amorphous Hf65La22Ti13 oxide / ML-r²SCAN+rVV10 (remark: a learned potential made the glass) / modulus of elasticity: 124 GPa
non-crystalline La62Si7B31 / ML-DFT (r2SCAN) (remark: a learned potential made the glass; the modulus is about 15% above a fully relaxed glass's) / modulus of elasticity: 36.2 GPa
43.9Ga2O3·31.7SnO2·24.5SiO2 glass / ML-r²SCAN+rVV10 (remark: a learned potential made the glass) / modulus of elasticity: 109 GPa
Si74N26 glass (2.604 g/cm3) / ML-r²SCAN+rVV10 (remark: a learned potential made the glass) / modulus of elasticity: 153 GPa
amorphous Zn71Ge19W10 oxide / ML-r²SCAN+rVV10 (remark: a learned potential made the glass) / modulus of elasticity: 79 GPa
80.2SiO2·18.3TiO2·1.5La2O3 glass / ML-r²SCAN+rVV10 (remark: a learned potential made the glass) / modulus of elasticity: 62 GPa
B50C50 glass (2.710 g/cm3) / ML-r²SCAN+rVV10 (remark: a learned potential made the glass) / modulus of elasticity: 442 GPa
amorphous Ti54Ba27Nb10Ga9 oxide / ML-r²SCAN+rVV10 (remark: a learned potential made the glass) / modulus of elasticity: 77 GPa
amorphous Ta96Ti4 oxide / ML-r²SCAN+rVV10 (remark: a learned potential made the glass) / modulus of elasticity: 93 GPa
As19Te37Se44 glass / ML-r²SCAN+rVV10 (remark: a learned potential made the glass) / modulus of elasticity: 16.4 GPa
67.4SiO2·22.1MgO·10.5Al2O3 glass / ML-r²SCAN+rVV10 (remark: a learned potential made the glass) / modulus of elasticity: 84 GPa
(SnO2)0.63(In2O3)0.288(Ga2O3)0.082 glass / ML-r²SCAN+rVV10 (remark: a learned potential made the glass) / modulus of elasticity: 119 GPa